Estimates for ideal, clean interfaces

Compound & Functional & Work of separation [J m-2] \\
\hline
film of ThTe(111) [Pm-3m] on PrMg2(111) [Fd-3m] & ML-r2SCAN+rVV10 & 1.7 \\
film of Ni3B(001) [Pnma] on NbTe4(100) [P4/mcc] & ML-r2SCAN+rVV10 & 1.7 \\